Surrogate-model predictions

wurtzite AlN (P63mc), germanium in place of one aluminum atom paired with antimony on the aluminum site | ML-estimated HSE06 | energy gain upon Ge_Al(-1) + Sb_Al(0) → Ge_Al–Sb_Al(-1) 0.86 eV
GaAs (F-43m), interstitial P diffusion, zinc-blende, charge 0 | surrogate r2SCAN | migration energy 0.7 eV
α-Al2O3 (R-3c), complex of substitutional Sc on the Al site and a single Ga atom replacing Al at nearest-neighbour separation | ML-predicted HSE06 (remark: shallow levels aren't counted) | (0/-2) level measured from the valence band maximum 7.22 eV
fluorite CaF2, Cd_Ca-Na_Ca pair | surrogate HSE06 (remark: shallow levels aren't counted) | E(+1/0) − E_VBM 1.05 eV
quartz-type GeO2, Y on Ge's site next to interstitial C | estimated HSE06 | stabilization energy of the pair in Y_Ge(-1) + C_i(+2) → Y_Ge–C_i(+1) 2.44 eV
monoclinic HfO2 (P21/c), one N atom in place of a host O atom and the Br-on-O substitution on neighbouring sites | ML-predicted HSE06 | equilibrium binding energy at mid-gap 0.42 eV
hexagonal La2O3, Br_O-H_i pair | surrogate HSE06 (remark: shallow levels aren't counted) | location of ε(+2/0) above the valence band edge 3.21 eV
4H-SiC (P63mc), Pt_Si substitutional defect and Ge on the Si sublattice side by side | ML-estimated HSE06 (remark: shallow levels aren't counted) | ε(+1/0) − E_V 0.34 eV
2H-MoS2 (P6_3/mmc), interstitial H adjacent to interstitial vanadium | estimated DFT-HSE06 | binding energy of the complex (H_i^{0} + vanadium_i^{+} -> (H_i-vanadium_i)^{+}, positive if bound) 1.42 eV
Si (Fd-3m), Cd migration by the interstitial mechanism, diamond-cubic, charge +2 | estimated r2SCAN | rate-limiting migration barrier 0.63 eV
zinc-blende InP (F-43m), C interstitial directly beside substitutional Zn on the In site | ML-predicted HSE06 | binding energy for E_F pinned at the conduction band's bottom 0.3 eV
alpha-quartz SiO2 (P3221), Nb on Si's site next to interstitial K | estimated HSE06 (remark: shallow levels aren't counted) | transition level above valence band (0/-1) 7.33 eV
MgO, complex formed by selenium incorporated on the oxygen sublattice and interstitial vanadium | ML-predicted hybrid DFT (HSE06) (remark: shallow levels aren't counted) | (3+/2+) level relative to the valence band maximum 2.46 eV
SnO, N atom at an interstitial site [+1], tetragonal | ML-estimated HSE06 | migration enthalpy 1.43 eV
Hf0.5Zr0.5O2 in hafnia's polar orthorhombic form, with Hf and Zr in alternate (001) planes, Cu interstitial and La substituting for Zr side by side | surrogate HSE06 (remark: shallow levels aren't counted) | 0/-2 ionization level above the VBM 4.83 eV
bixbyite In2O3, Cl at an O site paired with Re on the In site | surrogate HSE06 | binding energy when E_F lies at mid-gap -1.36 eV